Machine-learning estimates, not calculations

MgB2 (10-11)/KMgH3 (110) interface by ML-r2SCAN+rVV10 (remark: this method failed a lab check: work of separation) → ideal work of separation (W_sep) 1.4 J m⁻²
Tl (10-11)/Hf3AlN (010) interface by ML-r2SCAN+rVV10 → ideal work of separation (W_sep) 2.4 J m⁻²
HfN (100)/TiTe2 (0001) interface by ML-r2SCAN+rVV10 → ideal work of separation (W_sep) 1.5 J m⁻²
Pm-3m PrCd(110) on Cmcm ZrSi2(021) by ML-r2SCAN+rVV10 → ideal work of separation (W_sep) 2.3 J m⁻²
Cs2P3 (111)/cubic C (111) interface by ML-r2SCAN+rVV10 → ideal work of separation (W_sep) 0.8 J m⁻²
Ba (110) on V2O5 (001) by ML-r2SCAN+rVV10 (remark: this method failed a lab check: a work of adhesion's change between two substrates) → separation work 2.8 J m⁻²
hexagonal CdS (0001)A/Sb2TeSe2 (0001) interface by ML-r2SCAN+rVV10 → ideal work of separation (W_sep) 0.2 J m⁻²
Pr (0001)/Na (111) interface by ML-r2SCAN+rVV10 → ideal work of separation (W_sep) 0.8 J m⁻²
Sr (001) on YB6 (111) by ML-r2SCAN+rVV10 (remark: this method has passed no lab check, and failed one on pairs that react) → separation work 1.3 J m⁻²
TaB2 (0001)/CaF2 (110) interface by ML-r2SCAN+rVV10 (remark: this method failed a lab check: work of separation) → ideal work of separation (W_sep) 0.8 J m⁻²
BaAg5 (0001)/Pd3Sn (111) interface by ML-r2SCAN+rVV10 → ideal work of separation (W_sep) 2.3 J m⁻²
Ag2BaSnSe4 (001)/Ba2ZnSb2 (010) interface by ML-r2SCAN+rVV10 → ideal work of separation (W_sep) 0.6 J m⁻²
NiSb2 (010)/YSi (001) interface by ML-r2SCAN+rVV10 → ideal work of separation (W_sep) 1.4 J m⁻²
CsPbCl3 (100)/ZnAs (010) interface by ML-r2SCAN+rVV10 → ideal work of separation (W_sep) 0.4 J m⁻²
Cu (110)/YPd3 (110) interface by ML-r2SCAN+rVV10 → ideal work of separation (W_sep) 3.3 J m⁻²
TlInTe2 (110)/NaMgAs (101) interface by ML-r2SCAN+rVV10 → ideal work of separation (W_sep) 0.5 J m⁻²
PdSi (101)/CaMg2Bi2 (0001) interface by ML-r2SCAN+rVV10 (remark: this method failed a lab check: work of separation) → ideal work of separation (W_sep) 1.5 J m⁻²
Sr (111) on CoSi2 (111) by ML-r2SCAN+rVV10 (remark: this method has passed no lab check, and failed one on pairs that react) → separation work 2.2 J m⁻²
YNi2 (100)/CaNb2O6 (010) interface by ML-r2SCAN+rVV10 (remark: this method failed a lab check: work of separation) → ideal work of separation (W_sep) 2 J m⁻²
NbGa3 (112)/4H SiC (11-20) interface by ML-r2SCAN+rVV10 (remark: this method failed a lab check: work of separation) → ideal work of separation (W_sep) 2.6 J m⁻²
ZnGa2O4 (100)/KH (100) interface by ML-r2SCAN+rVV10 → ideal work of separation (W_sep) 1.3 J m⁻²
La (001) on CaO (110) by ML-r2SCAN+rVV10 (remark: this method failed a lab check: a work of adhesion's change between two substrates) → separation work 1.6 J m⁻²
Al3Sc (111) on Co-ended CoSi (111) by ML-r2SCAN+rVV10 (remark: this method has passed no lab check, and failed one on pairs that react) → separation work 3 J m⁻²
Cu (111)/Rb2PbCl6 (111) interface by ML-r2SCAN+rVV10 (remark: this method failed a lab check: work of separation) → ideal work of separation (W_sep) 1.5 J m⁻²